Estimates for ideal, clean interfaces

ML-estimated r2SCAN+rVV10 predicts that CoAl(110) on rutile-structured SnO₂(101) (remark: this method failed a lab check: a work of adhesion's change between two substrates) has a work of separation of 2.71 J/m^2.
ML-estimated r2SCAN+rVV10 gives La(111) on ZrO₂(110) (polar orthorhombic hafnia type) (remark: this method failed a lab check: a work of adhesion's change between two substrates) a work of separation of 1.78 J/m^2.
ML-estimated r2SCAN+rVV10 predicts that Li(110) on orthorhombic perovskite-structured LaGaO₃(100) (remark: this method failed a lab check: a work of adhesion's change between two substrates) has a work of separation of 1.89 J/m^2.
ML-estimated r2SCAN+rVV10 predicts that the IrP₃(100) [Im-3]/TmOI(001) [P4/nmm] interface has a work of separation of 0.26 J/m^2.
ML-estimated r2SCAN+rVV10 predicts that P63/mmc Ti2GaN(0001) on F-43m BN(110) (remark: this method failed a lab check: work of separation) has a work of separation of 4.09 J/m^2.
ML-estimated r2SCAN+rVV10 gives the Hf₃Ge(100) [P4₂/n]/Bi₂SiO₅(100) [Cmc2₁] interface (remark: this method failed a lab check: work of separation) a work of separation of 4.44 J/m^2.
ML-estimated r2SCAN+rVV10 gives P63/mmc Hf(0001) on P4/nmm LaOF(100) (remark: this method failed a lab check: work of separation) a work of separation of 1.43 J/m^2.
ML-estimated r2SCAN+rVV10 predicts that the Sr₂Sn(100) [Pnma]/GaBO₃(10-14) [R-3c] interface has a work of separation of 1.04 J/m^2.
ML-estimated r2SCAN+rVV10 gives P4/nmm PrSF(001) on Pnma La2TiO5(100) a work of separation of 1.31 J/m^2.
ML-estimated r2SCAN+rVV10 predicts that I4/mmm NbGa3(001) on Pm-3n Nb3Ge(100) has a work of separation of 3.59 J/m^2.
ML-estimated r2SCAN+rVV10 gives Pnnm Pd2B(101) on P-6m2 MoC(11-20) a work of separation of 4.15 J/m^2.
ML-estimated r2SCAN+rVV10 gives the Ni₃Se₂(10-11) [R32]/KF(100) [Fm-3m] interface (remark: this method failed a lab check: work of separation) a work of separation of 0.25 J/m^2.